Machine-learning estimates, not calculations

Within ML-HSE06, the Ca_Al-In_Al pair in α-Al2O3 (R-3c) is found to have a fixed-charge binding energy for Ca_Al(0) + In_Al(0) → Ca_Al–In_Al(0) of 0.15 eV.
Within ML-estimated HSE06, the Cr_i-O_i pair in β-Ga2O3 (C2/m) is found to have an energy gain upon Cr_i(+2) + O_i(0) → Cr_i–O_i(+2) of 0.62 eV.